monoclinic K5TeO4 in C2/m, #12; ML-DFT (r2SCAN); minimum reflectance of the dip 5 %